Calculated results with some random noise added

approximate HSE predicts that the Be-S pair (BeAl–SN) in aluminium nitride (AlN) has a binding energy (neutral defects, energy released on pairing) of 6.03 eV.